Estimates from a network trained on simulations for possibly hypothetical materials

Within ML-r2SCAN with HSE06 band edges, a film of GdB6 on AlGaSb2 (001) (remark: this method failed a lab check; 4f levels left out) is found to have an electron barrier height of 0.40 eV.
amorphous Co90La10 oxide was studied in ML-r2SCAN with HSE06's shift (remark: a learned potential made the glass; this method failed a lab check), where its predicted E_Tauc equals 3.72 eV.
Within ML-r2SCAN+U, ZnPd3O7 [Pnma] is found to have a G of 39.0 GPa.
Within ML-r2SCAN+rVV10, monolayer BiOCl on Mo(110) is found to have an unrelaxed W_sep of 0.89 J m-2.
Within ML-r2SCAN+rVV10, Ga12La19Se69 glass (remark: a learned potential made the glass) is found to have a density (d) of 5.23 g/cm3.
Within an ML model of the study of a defect (r2SCAN, against HSE06's band edges), a Mn atom occupying an Al lattice site (Mn_Al) in AlGaP2 [P-4m2, tetragonal] (remark: further charges may be stable) is found to have a defect formation energy (DFE) with E_F at the center of the band gap, under defect-favoring growth conditions of 0.71 eV.
Within ML-r2SCAN+rVV10 with HSE06 band edges, TiC (100) (Fm-3m)/Ba2ZrO4 (001) (I4/mmm) (remark: this method failed a lab check) is found to have an electron barrier height of 1.30 eV.
Within ML-DFT (r2SCAN), the (111) surface of KSc3Ga2Ge3O14 [Fd-3m] is found to have an ionization potential (IP) of 5.57 eV.
amorphous SiO2/HfO2 with an oxide layer of 50% In and 50% W was studied in ML-DFT (r2SCAN) (remark: a learned potential made the glass; this method failed a lab check; the HfO2 is largely crystalline), where its V_t shift equals -0.205 V.
Within ML-DFT (r2SCAN), Sc4HfNi3 [Pmmm, orthorhombic] is found to have a compression modulus of 99 GPa.
Within ML-hybrid DFT (HSE06), ZnFe3GaAl2O10 [C2/c, monoclinic] is found to have a predicted band-gap energy of 3.27 eV.
Within an ML model of the study of adsorption in HSE06+D4 (starting from r2SCAN's structures), the Zr3SiC(130) surface [Cmcm, orthorhombic] is found to have a HSE06-D4 adsorption energy of OH of -2.68 eV.
Ra4SiAs4 [P-43n] was studied in ML-LAK, where its predicted band-gap energy equals 1.45 eV.
Within ML-DFT (r2SCAN), CsIn2Re6S8Br5 [P2/m, monoclinic] is found to have a ΔE_f of -0.81 eV/atom.
Sc3Bi on amorphous ZrO2 was studied in ML-DFT (r2SCAN) (remark: a learned potential made the glass; this method failed a lab check), where its EWF equals 3.55 eV.
Y8AuCu2 [P41212, tetragonal] was studied in ML-DFT (r2SCAN), where its Drude plasma energy ħΩ_p equals 1.39 eV.
A Zr-site vacancy (V_Zr) in zirconium dioxide [C2/m, monoclinic] was studied in ML-hybrid DFT (HSE06) (remark: further charges may be stable), where its transition level ε(-/0) measured from the VBM equals 1.89 eV.
Within ML-HSE06+SOC, the junction between AlAs and InP on a (001) GaAs substrate (remark: this method failed a lab check) is found to have a hole barrier from AlAs into InP of -0.25 eV.
Mn as a dilute alloying solute in copper [P63/mmc, hexagonal] was studied in ML-DFT (r2SCAN), where its solution enthalpy referenced to the pure solute element equals 0.17 eV.
Within an ML model of a dielectric-dependent hybrid+SOC, PbTiO3/Ba0.5Pb0.5TiO3 on LaAlO3(001) (remark: this method failed a lab check) is found to have an electron barrier from PbTiO3 into Ba0.5Pb0.5TiO3 of -0.07 eV.
Within ML-r2SCAN+rVV10, the (120) surface of ScTa3N6 [Pmn21] is found to have an ionization potential (IP) of 5.76 eV.
Within ML-DD-RSH-CAM, a K atom occupying a Ba lattice site (K_Ba) in Ba2Y2O5 [C2/m, monoclinic] (remark: further charges may be stable) is found to have a transition level ε(0/+) measured from the VBM of 1.24 eV.
Within ML-r2SCAN+rVV10, a film of ZrW2 (110) (Fd-3m) on NbFeSb (100) (F-43m) (remark: this method failed a lab check) is found to have a work of separation of 4.38 J m-2.
CdScHf2OF3 [P4/nmm, tetragonal] was studied in ML-DFT (r2SCAN), where its compression modulus equals 93 GPa.
the Ba2Al2Ge3(20-1) surface [C2/m, monoclinic] was studied in ML-DFT (r2SCAN), where its E_vac − E_F equals 2.30 eV.
TlHfF5 [P21/c] was studied in ML-DFT (r2SCAN), where its static relative permittivity equals 15.5.
Zn0.67Bi0.33O1.165 glass was studied in ML-r2SCAN+rVV10 (remark: a learned potential made the glass), where its density (d) equals 6.98 g/cm3.
Within ML-DFT-PBEsol, the (010) surface of Nb6AuTe [Cmcm] is found to have an E_vac − E_F of 4.14 eV.
Within ML-r2SCAN on a learned potential's paths, Si vacancy hopping in scandium disilicide [Fddd, orthorhombic] (path: the easiest) is found to have a migration energy of 0.30 eV.
Within ML-DD-RSH-CAM, Sr on Ag's site in TlAgZnGeS4 [I-4] (remark: further charges may be stable) is found to have a transition level ε(0/+) measured from the VBM of 2.36 eV.
Within ML-r2SCAN+rVV10, NiTe2/1L-WSSe (S side down) is found to have an unrelaxed W_sep of 0.29 J m-2.
Within ML-r2SCAN+rVV10, La0.49Hf0.45Al0.06O1.725 glass (remark: a learned potential made the glass) is found to have a tensile modulus of 104 GPa.